Machine-learning estimates, not calculations

[ML-predicted r2SCAN+rVV10] HfGe2 (021) (Cmcm) grown on CuAu (001) (P4/mmm): work of separation W_sep = 2.85 J/m2
[ML-predicted r2SCAN+rVV10] Fm-3m Th(100) on Fd-3m Lu2Sn2O7(110) (remark: this method failed a lab check: work of separation): work of separation W_sep = 3.49 J/m2
[ML-predicted r2SCAN+rVV10] Pd13Te3 (111) (Fd-3m) grown on Ga (100) (Cmce): work of separation W_sep = 3.17 J/m2
[ML-predicted r2SCAN+rVV10] V2GaC (10-10) (P63/mmc) grown on FeNi (101) (P4/mmm): work of separation W_sep = 2.38 J/m2
[ML-predicted r2SCAN+rVV10] Si (110) (Fd-3m) grown on Cu2ZnGeS4 (110) (I-42m): work of separation W_sep = 1.47 J/m2
[ML-predicted r2SCAN+rVV10] TaSi2 (10-10) (P6422) grown on Mo3Al2C (110) (P4132): work of separation W_sep = 4.42 J/m2
[ML-predicted r2SCAN+rVV10] Pnma CaZrO3(100) on F-43m CdS(100): work of separation W_sep = 0.72 J/m2
[ML-predicted r2SCAN+rVV10] AlInN2 (100) (Pmc21) [wurtzite (11-20)] grown on Bi2OS2 (001) (P4/nmm): work of separation W_sep = 1.44 J/m2
[ML-predicted r2SCAN+rVV10] Pt2Ge3 (001) (Pnma) grown on NbB2 (11-20) (P6/mmm): work of separation W_sep = 2.79 J/m2
[ML-predicted r2SCAN+rVV10] R-3m MoB2(10-14) on P63/mmc Pt2Si3(10-10): work of separation W_sep = 2.73 J/m2
[ML-predicted r2SCAN+rVV10] TiSi2 (111) (Fddd) grown on TmAu (100) (Pm-3m): work of separation W_sep = 2.9 J/m2
[ML-predicted r2SCAN+rVV10] P4/mmm MnIr(110) on C2/m AlNbO4(20-1) (remark: this method failed a lab check: work of separation): work of separation W_sep = 1.09 J/m2
[ML-predicted r2SCAN+rVV10] P63/mmc V2AlC(10-10) on Pnnm Pd2B(010): work of separation W_sep = 2.43 J/m2
[ML-predicted r2SCAN+rVV10] PdHg (101) (P4/mmm) grown on MgO (100) (Fm-3m) (remark: this method failed a lab check: work of separation): work of separation W_sep = 0.64 J/m2
[ML-predicted r2SCAN+rVV10] ZrO2 (001) (P42/nmc) grown on PtS (110) (P42/mmc): work of separation W_sep = 1.05 J/m2
[ML-predicted r2SCAN+rVV10] Cu (110) (Fm-3m) grown on PtAl (110) (P213): work of separation W_sep = 3.51 J/m2